Zn6Ni7Al16 (space group Fm-3m) was studied in ML-r²SCAN, where its elastic stiffness constant C44 equals 76.7 GPa.
HfMn₂Si₂ (space group No. 139) was studied in ML-r²SCAN, where its elastic stiffness constant C44 equals 106.4 GPa.
SnPt5P (space group P4/mmm) was studied in ML-r²SCAN, where its elastic stiffness constant C44 equals 25.8 GPa.
Hf2Ga2Sn (space group Cmmm) was studied in ML-r²SCAN, where its elastic stiffness constant C44 equals 63.7 GPa.